Neural-network predictions for materials that may not exist

[ML-r²SCAN] HfO2/IrSr interface, with 4.5 O/nm² at the interface (remark: a learned potential made the glass; this method failed a lab check): WF_eff = 3.6 eV
[an ML model of a dielectric-dependent hybrid with spin–orbit coupling] β-Al1.25In0.25Ga0.5O3–β-Al0.75In0.25GaO3 heterointerface on a (010) β-Al1.25Ga0.75O3 substrate (remark: this method failed a lab check): valence band offset ΔEv (positive if lower in β-Al0.75In0.25GaO3) = -0.2 eV
[ML-r²SCAN] monoclinic Mn2Zr3S8 (manganese zirconium sulfide) (C2/m): bulk elastic modulus = 56 GPa
[ML-r²SCAN] triclinic Pr2LaO4Cl (P-1): hole effective mass = 3 m_e
[ML-r²SCAN] trigonal HgZr2HfSb2C2 (P-3m1): bulk elastic modulus = 79 GPa
[ML-r2SCAN+rVV10] bilayer NaTaCl6 (remark: this method failed a lab check): W_sep = 0.22 J m⁻²
[ML-r²SCAN] triclinic AgCa2SbO6 (P-1): conduction-band effective mass = 3 m_e
[ML-r2SCAN and r2SCAN+rVV10] orthorhombic Ag2HfLaCs3I12 (P2_12_12_1): εs = 8
[ML-r2SCAN with hybrid band edges] amorphous ErLaO3 on 4H-SiC (remark: a learned potential made the glass; this method failed a lab check; 4f levels left out): conduction band offset ΔEc (positive if lower in 4H-SiC) = 0.0 eV
[ML-r2SCAN+rVV10] Sr (10-10)/AlGaN2 (100) [wurtzite (11-20)] (remark: this method failed a lab check): ideal work of separation = 1.7 J m⁻²
[ML-r²SCAN] Ti3VC4 (Cmmm): plasma frequency = 4.6 eV
[ML-r²SCAN] BiNaO2 (Cmcm), neutral O vacancy, O-rich: formation energy E_f = 3.3 eV
[ML-r2SCAN+rVV10] tetragonal Cd4MnBe3O8 (cadmium manganese beryllium oxide) (P-4): estimated bandgap = 0.3 eV
[ML-HSE06 with spin-orbit coupling where it matters, over all directions] orthorhombic CsKMo3O10 (cesium potassium molybdenum oxide) (Pnma): conduction-band effective mass = 3 m_e
[ML-HSE06 with spin–orbit coupling] GaSb–Hg0.5625Zn0.4375S0.375Te0.625 heterointerface on a (110) InAs substrate (remark: this method failed a lab check): conduction band offset ΔEc (positive if lower in GaSb) = -0.7 eV
[ML-HSE] tetragonal ZnMgGe2P4 (I-4), V_Zn center (remark: further charges may be stable): trap level Et − Ev (0/-) = 0.5 eV